# ML estimates for real and hypothetical materials (not first-principles results)

amorphous Hf0.67B0.33O0.88N0.637 was studied in ML-r2SCAN with HSE06's shift (remark: a learned potential made the glass; this method failed a lab check), where its estimated E_Tauc equals 3.68 eV.
amorphous (SiO2)0.662(Y2O3)0.185(La2O3)0.089(ZrO2)0.064 was studied in ML-r2SCAN with HSE06's shift (remark: a learned potential made the glass; this method failed a lab check), where its estimated E_Tauc equals 6.10 eV.
Within ML-r2SCAN with HSE06's shift, amorphous Si26Zn74 (remark: a learned potential made the glass; this method failed a lab check) is found to have an estimated E_Tauc of 1.83 eV.
Within ML-r2SCAN with HSE06's shift, amorphous Al43Zr33Y15La9 oxide (remark: a learned potential made the glass; this method failed a lab check) is found to have an estimated E_Tauc of 5.49 eV.
amorphous Ge66Te25S9 (at.%) was studied in ML-r2SCAN with HSE06's shift (remark: a learned potential made the glass; this method failed a lab check), where its estimated E_Tauc equals 0.34 eV.
Within ML-r2SCAN with HSE06's shift, amorphous Ge39Sb31Te25Se5 (at.%) (remark: a learned potential made the glass; this method failed a lab check) is found to have an estimated E_Tauc of 0.28 eV.
amorphous Al0.73Si0.19B0.08O0.252N0.895 was studied in ML-r2SCAN with HSE06's shift (remark: a learned potential made the glass; this method failed a lab check), where its estimated E_Tauc equals 4.30 eV.
Within ML-r2SCAN with HSE06's shift, amorphous (SnO2)0.802(In2O3)0.12(Ga2O3)0.078 (remark: a learned potential made the glass; this method failed a lab check) is found to have an estimated E_Tauc of 2.23 eV.
amorphous Sb80Hf8Te6Ti6 oxide was studied in ML-r2SCAN with HSE06's shift (remark: a learned potential made the glass; this method failed a lab check), where its estimated E_Tauc equals 3.26 eV.
Within ML-r2SCAN with HSE06's shift, amorphous Ga13Te31Se56 (at.%) (remark: a learned potential made the glass; this method failed a lab check) is found to have an estimated E_Tauc of 0.84 eV.
amorphous Si0.6Nb0.31Y0.09O0.253N1.238 was studied in ML-r2SCAN with HSE06's shift (remark: a learned potential made the glass; this method failed a lab check), where its estimated E_Tauc equals 3.13 eV.
Within ML-r2SCAN with HSE06's shift, amorphous Ga17Sr8Te32S43 (remark: a learned potential made the glass; this method failed a lab check) is found to have an estimated E_Tauc of 0.94 eV.
amorphous (ZrO2)0.91(SrO)0.09 was studied in ML-r2SCAN with HSE06's shift (remark: a learned potential made the glass; this method failed a lab check), where its estimated E_Tauc equals 5.13 eV.
Within ML-r2SCAN with HSE06's shift, amorphous (ZrO2)0.82(SrO)0.18 (remark: a learned potential made the glass; this method failed a lab check) is found to have an estimated E_Tauc of 5.20 eV.
Within ML-r2SCAN with HSE06's shift, amorphous Hf80Lu14La6 oxide (remark: a learned potential made the glass; this method failed a lab check) is found to have an estimated E_Tauc of 5.51 eV.
amorphous B77Al23 oxide was studied in ML-r2SCAN with HSE06's shift (remark: a learned potential made the glass; this method failed a lab check), where its estimated E_Tauc equals 7.40 eV.
Within ML-r2SCAN with HSE06's shift, amorphous Zr0.56Hf0.44O1.405N0.396 (remark: a learned potential made the glass; this method failed a lab check) is found to have an estimated E_Tauc of 3.65 eV.
Within ML-r2SCAN with HSE06's shift, amorphous (ZrO2)0.607(HfO2)0.27(Nb2O5)0.124 (remark: a learned potential made the glass; this method failed a lab check) is found to have an estimated E_Tauc of 4.44 eV.
Within ML-r2SCAN with HSE06's shift, amorphous Ta70Ca19Si11 oxide (remark: a learned potential made the glass; this method failed a lab check) is found to have an estimated E_Tauc of 4.82 eV.
amorphous Ge23Te21S56 (at.%) was studied in ML-r2SCAN with HSE06's shift (remark: a learned potential made the glass; this method failed a lab check), where its estimated E_Tauc equals 1.44 eV.
amorphous Te58La27Ti15 oxide was studied in ML-r2SCAN with HSE06's shift (remark: a learned potential made the glass; this method failed a lab check), where its estimated E_Tauc equals 3.75 eV.
Within ML-r2SCAN with HSE06's shift, amorphous (Al2O3)0.258(SrO)0.465(SiO2)0.277 (remark: a learned potential made the glass; this method failed a lab check) is found to have an estimated E_Tauc of 5.58 eV.
Within ML-r2SCAN with HSE06's shift, amorphous Si0.95B0.05O0.136N1.226 (remark: a learned potential made the glass; this method failed a lab check) is found to have an estimated E_Tauc of 4.54 eV.
Within ML-r2SCAN with HSE06's shift, amorphous Al42La43Zr15 oxide (remark: a learned potential made the glass; this method failed a lab check) is found to have an estimated E_Tauc of 5.53 eV.
Within ML-r2SCAN with HSE06's shift, amorphous Al73La27 oxynitride with 43% N (remark: a learned potential made the glass; this method failed a lab check) is found to have an estimated E_Tauc of 4.05 eV.
Within ML-r2SCAN with HSE06's shift, amorphous (Al2O3)0.539(Ga2O3)0.2(SiO2)0.261 (remark: a learned potential made the glass; this method failed a lab check) is found to have an estimated E_Tauc of 4.77 eV.
amorphous (HfO2)0.58(SiO2)0.22(ZrO2)0.2 was studied in ML-r2SCAN with HSE06's shift (remark: a learned potential made the glass; this method failed a lab check), where its estimated E_Tauc equals 5.48 eV.
amorphous Zr0.64Ba0.36O0.656N0.656 was studied in ML-r2SCAN with HSE06's shift (remark: a learned potential made the glass; this method failed a lab check), where its estimated E_Tauc equals 2.93 eV.
Within ML-r2SCAN with HSE06's shift, amorphous (SiO2)0.51(GeO2)0.49 (remark: a learned potential made the glass; this method failed a lab check) is found to have an estimated E_Tauc of 5.65 eV.
amorphous (TeO2)0.913(Ta2O5)0.087 was studied in ML-r2SCAN with HSE06's shift (remark: a learned potential made the glass; this method failed a lab check), where its estimated E_Tauc equals 3.62 eV.
Within ML-r2SCAN with HSE06's shift, amorphous In44Te16Se40 (at.%) (remark: a learned potential made the glass; this method failed a lab check) is found to have an estimated E_Tauc of 0.93 eV.
Within ML-r2SCAN with HSE06's shift, amorphous Ti88Mg12 oxynitride with 12% N (remark: a learned potential made the glass; this method failed a lab check) is found to have an estimated E_Tauc of 3.57 eV.